# Machine-learning estimates for known or invented materials (not calculations)

At the ML-r²SCAN+U+rVV10 level, SiCr2F6 in P-4m2, #115 shows a CB1–CB2 separation within the CBM spin channel of 0.23 eV. At the ML-r²SCAN+rVV10 level, C20H14VN10 in P-1, #2 shows a CB1–CB2 separation within the CBM spin channel of 0.10 eV. According to ML-r²SCAN+U, ZnMn2(PO4)2 in P1, #1 has a CB1–CB2 separation within the CBM spin channel of 1.23 eV. According to ML-r2SCAN, the cesium sodium chromium hydride Cs2NaCrH6 in P-3m1, #164 has a CB1–CB2 separation within the CBM spin channel of 0.15 eV. At the ML-r2SCAN level, Rb2RhMo3O12 in R-3m shows a CB1–CB2 separation within the CBM spin channel of 1.30 eV. According to ML-r²SCAN+U, LaMn6Zn2Si2O17 in P-1, #2 has a CB1–CB2 separation within the CBM spin channel of 0.13 eV. According to ML-r2SCAN, the neodymium ruthenium oxide Nd3RuO7 in Amm2, #38 has a CB1–CB2 separation within the CBM spin channel of 0.09 eV. At the ML-r²SCAN+rVV10 level, C10I24Cl4CuN4S2 in P-1, #2 shows a CB1–CB2 separation within the CBM spin channel of 0.77 eV. At the ML-r2SCAN level, the potassium praseodymium osmium oxide KPr2OsO6 in P21/c, #14 shows a CB1–CB2 separation within the CBM spin channel of 0.01 eV. At the ML-r2SCAN level, Mg2ScCr3Se8 in R-3m shows a CB1–CB2 separation within the CBM spin channel of 0.02 eV. At the ML-r²SCAN+U level, the strontium manganese fluoride SrMnF4 in P21/c, #14 shows a CB1–CB2 separation within the CBM spin channel of 1.46 eV. At the ML-r2SCAN level, GdMg4NbB2O11 in P-1 shows a CB1–CB2 separation within the CBM spin channel of 0.03 eV. At the ML-r²SCAN+U level, the manganese lanthanum oxide MnLa2O4 in Fd-3m, #227 shows a CB1–CB2 separation within the CBM spin channel of 0.28 eV. According to ML-r2SCAN, Ag2Mn(NO3)4 in P21 has a CB1–CB2 separation within the CBM spin channel of 0.00 eV. According to ML-r²SCAN+rVV10, the cesium lanthanum uranium sulfide Cs3La2US6 in C2/m, #12 has a CB1–CB2 separation within the CBM spin channel of 0.21 eV. According to ML-r²SCAN+U, Sc2Cu15B3O25 in Cm has a CB1–CB2 separation within the CBM spin channel of 0.08 eV. At the ML-r²SCAN+U+rVV10 level, Sr2NiBr4Cl2 in C2221, #20 shows a CB1–CB2 separation within the CBM spin channel of 0.02 eV. According to ML-r2SCAN, the lead vanadium selenide PbV2Se4 in P1, #1 has a CB1–CB2 separation within the CBM spin channel of 0.09 eV. At the ML-r²SCAN+U level, YCr2Fe2Mo4O20 in C2/c, #15 shows a CB1–CB2 separation within the CBM spin channel of 0.00 eV. At the ML-r²SCAN+U level, Fe2V3As6O24Se in P1, #1 shows a CB1–CB2 separation within the CBM spin channel of 0.04 eV. According to ML-r²SCAN+rVV10, the rubidium gold copper bromide RbAuCuBr6 in P21/c, #14 has a CB1–CB2 separation within the CBM spin channel of 0.00 eV. At the ML-r²SCAN+U level, the manganese molybdenum fluoride MnMoF6 in C2/m, #12 shows a CB1–CB2 separation within the CBM spin channel of 1.68 eV. At the ML-r²SCAN+U level, RbBaMn2Se4O16 in C2/m, #12 shows a CB1–CB2 separation within the CBM spin channel of 0.34 eV. At the ML-r²SCAN+U level, K4CrGeO6 in P4/mcc, #124 shows a CB1–CB2 separation within the CBM spin channel of 0.04 eV. According to ML-r²SCAN+U, NaMnPO3F3 in P21/c has a CB1–CB2 separation within the CBM spin channel of 0.01 eV. At the ML-r²SCAN+U level, Sr4Dy2Fe2O11 in Pmc21 shows a CB1–CB2 separation within the CBM spin channel of 0.01 eV. At the ML-r²SCAN+rVV10 level, the rubidium cerium neptunium sulfide Rb3Ce3NpS8 in R-3m, #166 shows a CB1–CB2 separation within the CBM spin channel of 0.02 eV. At the ML-r2SCAN level, the zinc manganese chromium sulfide ZnMn3Cr8S16 in R3m, #160 shows a CB1–CB2 separation within the CBM spin channel of 0.11 eV. At the ML-r²SCAN+U level, FrFe(SO4)2 in R-3 shows a CB1–CB2 separation within the CBM spin channel of 0.03 eV. According to ML-r2SCAN, K2LaPuO2Se2 in P4mm, #99 has a CB1–CB2 separation within the CBM spin channel of 0.05 eV. At the ML-r²SCAN+U level, NaMn(PO4)(OH) in P-1, #2 shows a CB1–CB2 separation within the CBM spin channel of 0.63 eV. According to ML-r²SCAN+U, Dy2CuGe4O12 in P-1, #2 has a CB1–CB2 separation within the CBM spin channel of 1.56 eV.